Compound	Space group	System	Method	WF [eV]
VNi6Zn intermetallic	P4/mmm	(105)-oriented surface	ML-DFT (r2SCAN)	4.91